The following values are all machine-learning estimates of the named functional's results, rather than calculations or measurements. Some random noise has been added.

Modelling the Nb interstitial where PdGa (relaxed from COD 8103055) meets Si(111) (remark: an idealized interface) with estimated r2SCAN, one finds that the segregation energy (minimum dopant energy over interface sites minus its energy within the semiconductor) is -1.5 eV.
What does estimated r2SCAN give for the interface segregation energy (referenced to the dopant inside the semiconductor, negative if the best interface site attracts it) of the Fe_i defect at the Ta5Si3 (relaxed from COD 1528331)/SiGe(001) interface (remark: an idealized interface)? -3.1 eV.
We consider Re on Si(001) with a substitutional Se atom at the interface (remark: an idealized interface), for which the estimated r2SCAN segregation energy (best interface site versus semiconductor bulk, negative values favour pile-up) is about -1.9 eV.
With exchange and correlation described by estimated r2SCAN, the segregation energy (energy change on moving the dopant from inside the semiconductor to its most stable interface site) for Na at an interstitial site at the boundary between Si(001) and a film of amorphous AlO1.29N0.14 (remark: an idealized interface; a learned potential made the glass) is -3.05 eV.
The value we adopt for the estimated r2SCAN bulk-to-interface segregation energy of P occupying one Si site at the interface of RhSi on Si(110) (remark: an idealized interface) is about -1.0 eV.
According to estimated r2SCAN, the segregation energy per dopant atom for Cl at an interstitial site at the junction of Hf2Ni and Si(001) (remark: an idealized interface) equals about -4.0 eV.
In estimated r2SCAN, the best-site segregation energy associated with an extra Zr atom between lattice sites sitting between the CaSi film and the Si(110) surface (remark: an idealized interface) is -1.04 eV.
The estimated r2SCAN functional places the solute segregation energy (energy with the dopant at its preferred interface site less that with it in the semiconductor) for Er5Si3 on SiGe(001) with the Te_Si substitutional defect at the interface (remark: an idealized interface) at about -2.2 eV.
The estimated r2SCAN value of the segregation energy (minimum dopant energy over interface sites minus its energy within the semiconductor) for a single Au interstitial at the interface between amorphous Tb2O3 and Si(001) (remark: an idealized interface; a learned potential made the glass) is -2.5 eV.
According to estimated r2SCAN, the interfacial segregation energy for a single Na interstitial at the junction of amorphous Zr0.8Sc0.2O1.9 and Ge(001) (remark: an idealized interface; a learned potential made the glass) equals -2.78 eV.
Note that the estimated r2SCAN minimum segregation energy (interface minus semiconductor interior, at the most favourable site) for substitutional P on the Si site sitting between the Yb3Ge5 film and the Si(111) surface (remark: an idealized interface) is -1.07 eV.
Note on a single Ge atom replacing Si at an interface site in the TiRh3 (relaxed from COD 1537861)/Si(001) stack (remark: an idealized interface): best-site segregation energy (interface minus semiconductor interior) with estimated r2SCAN is -0.1 eV.
Estimated r2SCAN predicts the segregation energy per atom (most stable interface position minus a position inside the semiconductor) for the Nb3Ge (A15)/SiGe(110) heterointerface hosting Fe at an interstitial site (remark: an idealized interface) to be -2.5 eV.
Within the estimated r2SCAN approximation, the interfacial segregation energy for substitutional Be at the plane of contact between amorphous Al2Hf2O7 and Si(001) (remark: an idealized interface; a learned potential made the glass) takes the value about -1.6 eV.
Within estimated r2SCAN, the best-site segregation energy for Se substituting for Si at the SiGe(001) face beneath a layer of Sr5Ge3 (remark: an idealized interface) comes to -1.3 eV.
